## GaCdVO$_5$ [P$\bar{1}$]
ML-r2SCAN results
static k value: 12.3

## Ru2Cr [P-3m1], (01-13) surface
ML-r2SCAN results
γ$_{surf}$: 2.62 J/m^2

## Sc$_5$Tl$_3$O$_{12}$ [Pm]
ML-r2SCAN results
effective mass of electrons: 0.47 mₑ

## amorphous Si$_{0.64}$Mg$_{0.36}$O$_{1.362}$N$_{0.186}$
ML-r2SCAN results
remark: a learned potential made the glass
estimated bandgap with tail states: 3.69 eV

## V$_2$O$_5$ (vanadia) [Cc], Si$_{V}$ center
ML-DD-RSH-CAM results
remark: further charges may be stable
acceptor level (0/1−) above E$_v$: 1.47 eV

## W [Pm-3n], dilute Mn solute
ML-r2SCAN results
heat of solution ΔH$_{sol}$ from the pure element: 0.48 eV

## CdZnSi2As4 [I-42m]
ML-r2SCAN+rVV10 results
E$_{form}$: -0.14 eV atom⁻¹

## Be$_2$MgCaH$_8$ [P$\bar{3}$]
ML-r2SCAN results
hole eff. mass: 1.37 mₑ

## ZnLa$_2$Ge$_2$ [Immm]
ML-r2SCAN+rVV10 results
E$_{form}$: -0.79 eV atom⁻¹

## Y$_2$Br$_3$ (yttrium sesquibromide) [C2/m]
ML-HSE06 results
ion-clamped dielectric constant: 6.15

## amorphous (GeO$_2$)$_{0.89}$(PbO)$_{0.11}$
ML-r2SCAN+rVV10 results
remark: a learned potential made the glass
energy of formation from the elements: -1.69 eV atom⁻¹

## CuFr$_2$Cl$_4$ [Cmce]
ML-r2SCAN+rVV10 and HSE06 results
ion-clamped dielectric constant: 3.14